Estimates, from a fitted model

ML-estimated elastic constant c12 [GPa]:
Al5Mn4Ni | 44.6
DyI₂.₇Br₀.₃ | 9.8
YbHO | 42.2
magnesium iodide (MgI) | 16.9
terbium sulfide (TbS₂) | 50
tetragonal CuP₂Se₆ (space group P4₂/mnm) | 17.6
Fe2.925Ca0.081Mg0.069Al1.9Ge0.09Si2.91O12 (space group Ia-3d) | 111
Au2Ti7 | 91
cesium tin copper fluoride (CsSnCuF₅) | 18.0
cubic iron boride (Fe₀.₁B₀.₉) (space group Im3̄m) | 106
Ta0.95W0.05 | 160
rubidium terbium silver chloride (Rb₂TbAgCl₆) | 16.7
nickel osmium fluoride (NiOsF₆) | 6.6
neodymium cerium indium oxide (Nd₀.₂Ce₂.₈InO₀.₈₇) | 40.1
cubic CrSiS (space group Fm3̄m) | 69
potassium sodium fluoride (KNaF₃) | 19.6